Surrogate-model predictions (not simulated directly)

Q: What does ML-DFT (r2SCAN) give for trigonal ZrZnGa2CuPt2Au [#156]?
A: The interband contribution to ε2 at 5 eV is 8.29.

Task: estimate the ML-DFT (r2SCAN) result for Sc2Ta2CoIrRuPt9 [P4/mbm].
Answer: interband contribution to ε2 at 5 eV 10.5

Task: estimate the ML-DFT (r2SCAN) result for orthorhombic SrGe10In [#47].
Answer: interband contribution to ε2 at 5 eV 9.6

Q: What does ML-DFT (r2SCAN) give for trigonal BaCdAu2Al2 [#164]?
A: The interband contribution to ε2 at 5 eV is 4.45.

Task: estimate the ML-DFT (r2SCAN) result for rhombohedral Sr2InZn6Ga [#166].
Answer: interband contribution to ε2 at 5 eV 3.86

Q: What does ML-DFT (r2SCAN) give for trigonal Sr2Rb6As [#156]?
A: The interband contribution to ε2 at 5 eV is 0.793.

Q: What does ML-r²SCAN+rVV10 give for hexagonal La3TaBr [#194]?
A: The interband contribution to ε2 at 5 eV is 6.05.

Q: What does ML-DFT (r2SCAN) give for tetragonal Ti2CrAu [#123]?
A: The interband contribution to ε2 at 5 eV is 8.08.

Task: estimate the ML-DFT (r2SCAN) result for monoclinic Au8SbIr2 [#12].
Answer: interband contribution to ε2 at 5 eV 6.59

Task: estimate the ML-DFT (r2SCAN) result for orthorhombic SrMg2Pt [#63].
Answer: interband contribution to ε2 at 5 eV 2.93

Task: estimate the ML-DFT (r2SCAN) result for tetragonal Hf5N4 [#87].
Answer: interband contribution to ε2 at 5 eV 4.31

Task: estimate the ML-r²SCAN+rVV10 result for hexagonal La5Bi3 [#193].
Answer: interband contribution to ε2 at 5 eV 10.2

Task: estimate the ML-DFT (r2SCAN) result for orthorhombic HfCrO2 [#38].
Answer: interband contribution to ε2 at 5 eV 3.17

Task: estimate the ML-DFT (r2SCAN) result for hexagonal YHfSe4 [#191].
Answer: interband contribution to ε2 at 5 eV 7.29

Q: What does ML-DFT (r2SCAN) give for orthorhombic RhPb3In2 [#72]?
A: The interband contribution to ε2 at 5 eV is 5.60.

Q: What does ML-DFT (r2SCAN) give for Na9Sr3Ca16Cu8 [I-4m2]?
A: The interband contribution to ε2 at 5 eV is 1.78.

Task: estimate the ML-DFT (r2SCAN) result for Ta5Au4Ga [P4/mmm].
Answer: interband contribution to ε2 at 5 eV 10.9

Q: What does ML-DFT (r2SCAN) give for tetragonal Zn2MgPd4As3 [#115]?
A: The interband contribution to ε2 at 5 eV is 7.03.

Task: estimate the ML-DFT (r2SCAN) result for BaSrCa [Imm2].
Answer: interband contribution to ε2 at 5 eV 1.73

Task: estimate the ML-DFT (r2SCAN) result for rhombohedral BaPtAgIn [#160].
Answer: interband contribution to ε2 at 5 eV 4.17

Q: What does ML-DFT (r2SCAN) give for Hf3Ti2Sc7 [R-3m]?
A: The interband contribution to ε2 at 5 eV is 5.71.

Q: What does ML-DFT (r2SCAN) give for triclinic Zn5Pt8Au12 [#1]?
A: The interband contribution to ε2 at 5 eV is 5.91.

Q: What does ML-DFT (r2SCAN) give for hexagonal Sc4SN3 [#194]?
A: The interband contribution to ε2 at 5 eV is 7.55.

Task: estimate the ML-DFT (r2SCAN) result for tetragonal Ba6Mg3V5Zn2As4 [#75].
Answer: interband contribution to ε2 at 5 eV 5.50

Task: estimate the ML-DFT (r2SCAN) result for tetragonal Ba2Zn4Ge3Si [#115].
Answer: interband contribution to ε2 at 5 eV 6.76

Task: estimate the ML-DFT (r2SCAN) result for monoclinic Ca3Zn4Ag2 [#12].
Answer: interband contribution to ε2 at 5 eV 3.96

Task: estimate the ML-DFT (r2SCAN) result for BaY5Li6 [Cmmm].
Answer: interband contribution to ε2 at 5 eV 2.95

Task: estimate the ML-DFT (r2SCAN) result for hexagonal ThAgAs [#194].
Answer: interband contribution to ε2 at 5 eV 9.5

Q: What does ML-DFT (r2SCAN) give for orthorhombic Zn6SrMg5 [#71]?
A: The interband contribution to ε2 at 5 eV is 1.88.

Task: estimate the ML-DFT (r2SCAN) result for tetragonal Y2Mg6Sc5Ni3 [#123].
Answer: interband contribution to ε2 at 5 eV 5.12

Q: What does ML-DFT (r2SCAN) give for orthorhombic La2Ga3 [#43]?
A: The interband contribution to ε2 at 5 eV is 8.8.

Task: estimate the ML-DFT (r2SCAN) result for tetragonal Sr3Tl4InCu4Ag8 [#99].
Answer: interband contribution to ε2 at 5 eV 4.07